# Predictions of a model fitted to DFT for known or invented materials

Tl(0001) on Ti-ended Ti2AlN(0001) (211 MAX structure) by ML-r2SCAN+rVV10 (remark: this method failed a lab check) => work of separation 2.4 J/m²
TaB(111) (CrB structure)–Pt(001) interface by ML-r2SCAN+rVV10 (remark: this method failed a lab check) => work of separation 5.2 J/m²
B-terminated Ta₂B(001) (CuAl2 structure)–Ir(111) interface by ML-r2SCAN+rVV10 (remark: this method failed a lab check) => work of separation 5.4 J/m²
Rh(111) on HfN(001) (rock salt structure) by ML-r2SCAN+rVV10 (remark: this method failed a lab check) => work of separation 4.4 J/m²
La₂SiO₅(100) (X1 oxyorthosilicate structure)–Pb(001) interface by ML-r2SCAN+rVV10 (remark: this method failed a lab check) => work of separation 0.5 J/m²
MoN(10−11) (δ-MoN structure)–Ir(111) interface by ML-r2SCAN+rVV10 (remark: this method failed a lab check) => work of separation 4.1 J/m²
Pt(001) on MoO2(100) (tugarinovite structure) by ML-r2SCAN+rVV10 (remark: this method failed a lab check) => work of separation 1.9 J/m²
Ir(001) on Ti2N(101) (anti-rutile structure) by ML-r2SCAN+rVV10 (remark: this method failed a lab check) => work of separation 4.9 J/m²
Ta₃N₅(110) (pseudobrookite structure)–Na(110) interface by ML-r2SCAN+rVV10 (remark: this method failed a lab check) => work of separation 1.0 J/m²
ReB₂(11−20) (rhenium diboride structure)–CuAu(101) interface by ML-r2SCAN+rVV10 (remark: this method failed a lab check) => work of separation 3.5 J/m²
SrO(001) (rock salt structure)–CoAl(110) interface by ML-r2SCAN+rVV10 (remark: this method failed a lab check) => work of separation 0.9 J/m²
Ti-terminated TiB₂(0001) (aluminium diboride structure)–CuAu(101) interface by ML-r2SCAN+rVV10 (remark: this method failed a lab check) => work of separation 4.3 J/m²